Provenance: each value below was estimated by a machine-learned model emulating the named method, and none was calculated or measured. Some random noise has been added.

Checked the ML-predicted r2SCAN energy of segregation (dopant at the optimal interface site minus dopant in the semiconductor) for a substitutional Sn atom at the Ge(110) face beneath a layer of Sr5Ge3 (remark: an idealized interface) and got -0.6 eV.
Estimated pair binding strength (energy by which the neutral pair lies below its separate neutral constituents) for the first-neighbour pair formed by substitutional P on the Ga site and substitutional La on the Ga site in GaAs (F-43m) (ML-predicted HSE06): 0.55 eV.
Estimated relaxed work of separation for Sb(0001) in contact with Nb-ended aluminium diboride-type NbB2(0001) across an interface containing 1.8 N atoms per square nanometre (remark: not checked against measurements) (ML-predicted r2SCAN): 1.3 J/m2.
Within ML-predicted r2SCAN, the relaxed work of adhesion for the Ba(110)/anti-CdI2-type Ta2C(01-11) boundary decorated with 1.1e15 B atoms per square centimetre (remark: not checked against measurements) comes to 2.61 J/m2.
ML-predicted HSE06 puts the defect binding energy (pair and separate parts all uncharged, positive means bound) for an added B atom on top of the layer as a nearest neighbour of the Co-on-Te substitution in monolayer MoTe2 at about 1.35 eV.
Within ML-predicted r2SCAN, the relaxed interfacial work of separation for Ni(111) deposited over 0.80 ML of N on spinel-type ZnAl2O4(001) (remark: not checked against measurements) comes to 0.9 J/m².
In this work, the defect-defect binding energy for GeO2 (P3121) containing a vacancy left by a missing O atom and the Mg_Ge substitutional defect as nearest neighbours (remark: all defects neutral) at the ML-predicted HSE06 level is 4.5 eV.
This section concerns Sn substituting for Si at the Si(111) face beneath a layer of ScPd3 (relaxed from COD 1523568) (remark: an idealized interface), whose segregation energy per atom (most stable interface position minus a position inside the semiconductor) in ML-predicted r2SCAN is -0.61 eV.
The value we adopt for the ML-predicted r2SCAN energy of segregation (dopant at the optimal interface site minus dopant in the semiconductor) of amorphous Al2Si2O7 on Ge(001) with B at an interstitial site at the interface (remark: an idealized interface; a learned potential made the glass) is -5.30 eV.
This section concerns Cu(111) bonded to paratellurite-type TeO2(101) with 2/3 ML of C in between (remark: this method failed a lab check: a work of adhesion's change between two substrates), whose film-substrate work of separation (including relaxation, with the impurity remaining on the surface where it is more stable) in ML-predicted r2SCAN+rVV10 is 0.53 J/m2.
For Mn at a site normally held by Ge in the first coordination shell of a single Ta atom replacing Si in SiGe, ordered as zinc blende (the real alloy is random), the pair binding energy (neutral charge states, negative if unbound) at the ML-predicted HSE06 level of theory is 2.7 eV.
Method: ML-predicted r2SCAN; property: impurity-modified work of separation; structure: Re(0001)/TiO2(101) (rutile structure) with F at a coverage of 0.27 ML between film and substrate (remark: not checked against measurements); value: 1.51 J/m2.
What does ML-predicted r2SCAN give for the work of separation (relaxed separated slabs minus the joined interface, per unit area, with the impurity on its preferred side) of the Cu(111)-on-lithium metasilicate-type Li2SiO3(100) interface carrying C at a coverage of 0.62 ML (remark: not checked against measurements)? 0.09 J/m2.
Result for one As atom in place of a host O atom paired with an interstitial H atom at nearest-neighbour distance in cuprite Cu2O, ML-predicted HSE06 level, neutral binding energy (referenced to the two isolated neutral defects, positive if pairing is favoured): 1.4 eV.
For the interfacial segregation energy of the Zr_i defect where amorphous Sc0.9Al0.1O1.5 meets Si(001) (remark: an idealized interface; a learned potential made the glass), ML-predicted r2SCAN yields about -3.9 eV.
Estimated defect-defect binding energy for Sb on the O sublattice next to the Sn_Zn substitutional defect in ZnO (P63mc) (remark: all defects neutral) (ML-predicted HSE06): about 1.9 eV.
